Surrogate-model predictions

Calculations on Mn on Ga's site next to Nb on Ga's site in wurtzite GaN (P63mc) with ML-DFT-HSE06 yield a binding energy (positive if they attract) (Mn_Ga(0) + Nb_Ga(+2) → Mn_Ga–Nb_Ga(+2)) of 0.34 eV.
Calculations on vacancy-mediated selenium diffusion on the oxygen sublattice in gallium(III) oxide (C2/m, No. 12) (β-phase, q=0) with ML-DFT-HSE06 yield a migration barrier of 3.68 eV.
Calculations on the Mg_Hf–Na_Hf center in monoclinic hafnia with surrogate DFT-HSE06 yield a binding energy (positive if they attract) (between neutral defects) of 1.16 eV.
Calculations on In on Zr's site next to K on Zr's site in HfZrO4 (Pc) (an ordered alloy) with surrogate DFT-HSE06 (remark: shallow levels aren't counted) yield a transition level above valence band (-2/-4) of 2.05 eV.
Calculations on the As_O–Fe_i center in bixbyite indium(III) oxide (Ia-3, No. 206) with ML-DFT-HSE06 (remark: shallow levels aren't counted) yield a transition level above valence band (+1/0) of 2.43 eV.
With ML-estimated DFT-HSE06, we obtain for the Na_Sn–Ti_Sn center in rutile stannic oxide (P42/mnm, No. 136) a binding energy (positive if they attract) (Na_Sn(+1) + Ti_Sn(0) → Na_Sn–Ti_Sn(+1)) of 1.01 eV.
With surrogate DFT-HSE06, we obtain for interstitial Cu next to interstitial vanadium (V, which isn't a vacancy) in zinc-blende InP (F-43m) (remark: shallow levels aren't counted) a transition level above valence band (+2/+1) of 0.95 eV.
Calculations on the Ca_Si–N_O center in α-quartz silicon dioxide (P3221, No. 154) with ML-DFT-HSE06 yield a binding energy (positive if they attract) (Fermi level at the valence band's top) of 3.73 eV.
With estimated DFT-r2SCAN, we obtain for C_i migration in beryllia (P63mc, No. 186) (wurtzite, q=+2) a migration barrier of 1.62 eV.
With ML-estimated DFT-r2SCAN, we obtain for Zr_i migration in tungsten diselenide (P63/mmc, No. 194) (bulk 2H, q=+2) a migration barrier of 1.73 eV.
Calculations on the Cu_Ga–Sc_Ga center in zincblende gallium(III) arsenide (F-43m, No. 216) with ML-predicted DFT-HSE06 yield a binding energy (positive if they attract) (between neutral defects) of 0.05 eV.
With ML-predicted DFT-HSE06, we obtain for S migration by the interstitial mechanism in Sc2O3 (Ia-3) (bixbyite, charge +2) a migration barrier of 1.67 eV.
Calculations on the As_Al–Si_Al center in rhombohedral perovskite LAO with ML-estimated DFT-HSE06 (remark: shallow levels aren't counted) yield a transition level above valence band (+3/+1) of 3.26 eV.
With ML-estimated DFT-HSE06, we obtain for the B_Sn–Ti_Sn center in alpha-stannous oxide a binding energy (positive if they attract) (B_Sn(+1) + Ti_Sn(0) → B_Sn–Ti_Sn(+1)) of 0.09 eV.
Calculations on the Sr_Zn–Zr_Zn center in zinc telluride (F-43m, No. 216) with ML-estimated DFT-HSE06 yield a binding energy (positive if they attract) (Sr_Zn(0) + Zr_Zn(+2) → Sr_Zn–Zr_Zn(+2)) of 0.08 eV.
Calculations on the Y_In–V_Ga center in CuAu-I ordered In0.5Ga0.5As (atomically ordered alloy) with ML-estimated DFT-HSE06 (remark: shallow levels aren't counted) yield a transition level above valence band (-1/-2) of 0.34 eV.
Calculations on the Mo_Ga–Nb_Ga center in zincblende gallium antimonide (F-43m, No. 216) with ML-DFT-HSE06 yield a binding energy (positive if they attract) (Mo_Ga(-1) + Nb_Ga(0) → Mo_Ga–Nb_Ga(-1)) of 0.1 eV.
Calculations on the C_Al–Ga_N center in w-aluminum nitride with surrogate DFT-HSE06 yield a binding energy (positive if they attract) (C_Al(0) + Ga_N(-1) → C_Al–Ga_N(-1)) of 4.06 eV.
With ML-estimated DFT-HSE06, we obtain for the Zr_Zn–V_O center in wurtzite zinc(II) oxide a binding energy (positive if they attract) (Zr_Zn(+2) + v_O(0) → Zr_Zn–v_O(+2)) of -0.3 eV.
With surrogate DFT-r2SCAN, we obtain for N_i migration in aluminum oxide (R-3c, No. 167) (corundum, q=-1) a migration barrier of 1.86 eV.
Calculations on the S_O–Zn_Si center in sinoite (disilicon dinitride oxide) with estimated DFT-HSE06 (remark: shallow levels aren't counted) yield a transition level above valence band (-1/-2) of 3.19 eV.
Calculations on the Ti_Zr–W_Zr center in baddeleyite (zirconium dioxide) with ML-estimated DFT-HSE06 yield a binding energy (positive if they attract) (Ti_Zr(0) + W_Zr(+1) → Ti_Zr–W_Zr(+1)) of 0.14 eV.
Calculations on the O_C–Ni_i center in diamond (carbon) with surrogate DFT-HSE06 (remark: shallow levels aren't counted) yield a transition level above valence band (-1/-2) of 4.9 eV.
Calculations on the Hf_Al–Ti_Al center in zincblende aluminum arsenide with estimated DFT-HSE06 yield a binding energy (positive if they attract) (Hf_Al(+1) + Ti_Al(+1) → Hf_Al–Ti_Al(+2)) of -0.23 eV.
With ML-predicted DFT-HSE06, we obtain for Au on Ge's site next to Sn on Ge's site in diamond-cubic Ge (Fd-3m) a binding energy (positive if they attract) (Fermi level at the valence band's top) of 0.18 eV.
With ML-DFT-HSE06, we obtain for B on Si's site next to Li on Si's site in beta-Si3N4 (P63/m) a binding energy (positive if they attract) (between neutral defects) of 1.09 eV.
With ML-predicted DFT-r2SCAN, we obtain for N migration by the vacancy mechanism in SrTiO3 (I4/mcm) (tetragonal, on O's site, paired with a vacancy of O, charge -1) a migration barrier of 2.37 eV.
Calculations on vacancy-mediated iodine diffusion on the silicon sublattice in silicon (Fd-3m, No. 227) (diamond-cubic, q=0) with ML-DFT-r2SCAN yield a migration barrier of 1.61 eV.
With ML-predicted DFT-HSE06, we obtain for Co on C's site next to Mn on C's site in 3C-SiC (F-43m) (remark: shallow levels aren't counted) a transition level above valence band (+3/+2) of 0.16 eV.
With surrogate DFT-HSE06, we obtain for the F_i–H_i center in rocksalt magnesia (remark: shallow levels aren't counted) a transition level above valence band (+2/+1) of 0.13 eV.
With estimated DFT-HSE06, we obtain for Ga on Ti's site next to Re on Ti's site in anatase TiO2 (I41/amd) a binding energy (positive if they attract) (between neutral defects) of 2.98 eV.
With ML-estimated DFT-r2SCAN, we obtain for W_i migration in yttrium trifluoride (Pnma, No. 62) (orthorhombic, q=+4) a migration barrier of 2.13 eV.